Estimates for ideal, clean interfaces

{"formula": "NbIr(101)/BaMoO₃(100) stack", "xc": "ML-predicted r²SCAN+rVV10", "ideal work of separation [J/m²]": 3.22}
{"formula": "ZrB₁₂(100)/Nb₂C(100) stack", "xc": "ML-predicted r²SCAN+rVV10", "ideal work of separation [J/m²]": 4.51}
{"formula": "P63/mmc Lu(10-11) on Pm-3m TbZn(110)", "xc": "ML-predicted r²SCAN+rVV10", "ideal work of separation [J/m²]": 2.4}
{"formula": "TiAlN₂(001) [rock salt (100)]/Ba₃As₂O₈(0001) stack", "xc": "ML-predicted r²SCAN+rVV10", "remark": "this method failed a lab check: work of separation", "ideal work of separation [J/m²]": 0.75}
{"formula": "Nb₂B₃(010)/TaB(111) stack", "xc": "ML-predicted r²SCAN+rVV10", "ideal work of separation [J/m²]": 4.43}
{"formula": "Nb₃Au(111)/cubic C(100) stack", "xc": "ML-predicted r²SCAN+rVV10", "remark": "this method failed a lab check: work of separation", "ideal work of separation [J/m²]": 6.03}
{"formula": "Ba₄Sb₂O(001)/InS(100) stack", "xc": "ML-predicted r²SCAN+rVV10", "ideal work of separation [J/m²]": 0.87}
{"formula": "SrSn(010)/cubic ZrO₂(110) stack", "xc": "ML-predicted r²SCAN+rVV10", "remark": "this method failed a lab check: work of separation", "ideal work of separation [J/m²]": 1.34}